compound	symmetry	theory	best-axis ρλ [×10⁻¹⁶ Ω m²]
Al₄PtCa₂Ge₂	I4/mmm	ML-r2SCAN	34.3
LaAuC	Cmce	ML-r2SCAN	22.4
W₄Zn₃Al₂Ti₃Zr₆	Cmcm	ML-r2SCAN	14.9
Zr2Fe2Rh2GaSn	P-4m2	ML-r2SCAN	20.2
ZnMg₂K₃Sb₁₂	P-6m2	ML-r2SCAN	28.4
CuIr₂TiLa	Cmcm	ML-r2SCAN	16.7
CuCo₂Ca₃	P4/mmm	ML-r2SCAN	21.6
SrZn6PdPt9	Cmm2	ML-r2SCAN	15.2